Machine-learning estimates, not calculations

Calculations on R-3m Cs2O(10-14) on Fm-3m CsF(100) with ML-r²SCAN+rVV10 yield a work of separation of 0.43 J/m². With ML-r²SCAN+rVV10, we obtain for orthorhombic rubidium tetrachlorozincate (001) with a tetragonal Sr$_4$P$_2$O(001) overlayer a work of separation of 0.41 J/m². With ML-r²SCAN+rVV10, we obtain for Immm Ti3B4(001) on R-3m CdCN2(01-12) (remark: this method failed a lab check: work of separation) a work of separation of 2.11 J/m². Calculations on AlB2-type ThNi$_2$(0001) with a cubic YPd$_3$(100) overlayer with ML-r²SCAN+rVV10 yield a work of separation of 3.51 J/m². With ML-r²SCAN+rVV10, we obtain for tetragonal CuBSe$_2$(101) with a cubic germanium(110) overlayer a work of separation of 1.23 J/m². Calculations on cubic HfPdSn(100) with a tetragonal tin(IV) fluoride (001) overlayer with ML-r²SCAN+rVV10 yield a work of separation of 1.96 J/m². With ML-r²SCAN+rVV10, we obtain for hexagonal Zr$_5$Al$_3$C(10$\bar{1}$0) with a cubic ZrIr$_3$(100) overlayer a work of separation of 5.79 J/m². Calculations on cubic lead sulfide (100) with a tetragonal tantalum dioxide (100) overlayer with ML-r²SCAN+rVV10 (remark: this method failed a lab check: work of separation) yield a work of separation of 0.48 J/m². With ML-r²SCAN+rVV10, we obtain for tetragonal yttrium disilicide (103) with an α-Ti$_3$AlC$_2$(0001) overlayer a work of separation of 3.46 J/m². Calculations on PbFCl-type calcium hydride bromide (001) with a bcc potassium(111) overlayer with ML-r²SCAN+rVV10 (remark: this method failed a lab check: work of separation) yield a work of separation of 0.19 J/m². Calculations on trigonal BaMg$_2$P$_2$(0001) with a hexagonal dysprosium(10$\bar{1}$0) overlayer with ML-r²SCAN+rVV10 (remark: this method failed a lab check: work of separation) yield a work of separation of 1.44 J/m². With ML-r²SCAN+rVV10, we obtain for cubic indium phosphide (110) with a cubic argon(110) overlayer a work of separation of 0.14 J/m². Calculations on cubic calcium sulfide (100) with a tetragonal TiAlN$_2$(001) [rock salt (100)] overlayer with ML-r²SCAN+rVV10 (remark: this method failed a lab check: work of separation) yield a work of separation of 0.84 J/m². With ML-r²SCAN+rVV10, we obtain for Pm-3m ScRh3(100) on Pca21 PtGeSe(010) (remark: this method failed a lab check: work of separation) a work of separation of 2.58 J/m². Calculations on P21/c MoO2(100) on Pnma IrGe(011) with ML-r²SCAN+rVV10 yield a work of separation of 1.11 J/m². With ML-r²SCAN+rVV10, we obtain for orthorhombic Ba$_2$ZnBi$_2$(010) with an orthorhombic SrSn(010) overlayer (remark: this method failed a lab check: work of separation) a work of separation of 0.53 J/m². Calculations on orthorhombic YGe$_3$(001) with a trigonal tantalum hemicarbide (0001) overlayer with ML-r²SCAN+rVV10 yield a work of separation of 3.63 J/m². With ML-r²SCAN+rVV10, we obtain for the B-terminated scandium diboride (11$\bar{2}$1)–hafnium(0001) interface (remark: this method has passed no lab check, and failed one on pairs that react) a work of separation of 4.99 J/m². Calculations on B$_{27}$-TiB(101) with a C15 NdMg$_2$(111) overlayer with ML-r²SCAN+rVV10 yield a work of separation of 3.09 J/m². Calculations on orthorhombic magnesium germanium nitride (010) with an orthorhombic scandium digermanide (001) overlayer with ML-r²SCAN+rVV10 (remark: this method failed a lab check: work of separation) yield a work of separation of 1.78 J/m². With ML-r²SCAN+rVV10, we obtain for cubic barium zirconate (100) with a trigonal silver subfluoride (10$\bar{1}$0) overlayer (remark: this method failed a lab check: work of separation) a work of separation of 1.45 J/m². With ML-r²SCAN+rVV10, we obtain for Pm-3m TmAu(110) on P63/mmc Co(0001) a work of separation of 3.27 J/m². Calculations on RuAl(110) on MgB2(10−11) (aluminium diboride structure) with ML-r²SCAN+rVV10 (remark: this method has passed no lab check, and failed one on pairs that react) yield a work of separation of 3.57 J/m². Calculations on CsCl-type TbZn(110) with a tetragonal Sr$_2$Nb$_5$O$_9$(001) overlayer with ML-r²SCAN+rVV10 yield a work of separation of 2.03 J/m². Calculations on α-V$_2$C(010) with a cubic V$_3$Sn(110) overlayer with ML-r²SCAN+rVV10 yield a work of separation of 6.14 J/m². Calculations on tetragonal copper dialuminide (101) with a B$_{27}$-TiB(101) overlayer with ML-r²SCAN+rVV10 yield a work of separation of 4.19 J/m². Calculations on Pm-3m NbIr3(111) on C2/m Pt3Si(11-1) with ML-r²SCAN+rVV10 yield a work of separation of 4.89 J/m². With ML-r²SCAN+rVV10, we obtain for the lanthanum gallate (100)–scandium(0001) interface (remark: this method failed a lab check: a work of adhesion's change between two substrates) a work of separation of 3.55 J/m². With ML-r²SCAN+rVV10, we obtain for F-43m NbFeSb(110) on Pnma BeAl2O4(100) a work of separation of 1.41 J/m². With ML-r²SCAN+rVV10, we obtain for tetragonal pentatantalum trisilicide (110) with a cubic niobium monoxide (110) overlayer a work of separation of 2.61 J/m². Calculations on cubic dysprosium oxide (110) with a tetragonal CoPt(101) overlayer with ML-r²SCAN+rVV10 (remark: this method failed a lab check: work of separation) yield a work of separation of 1.41 J/m². With ML-r²SCAN+rVV10, we obtain for bcc niobium(100) with an orthorhombic copper germanide (001) overlayer a work of separation of 3.61 J/m².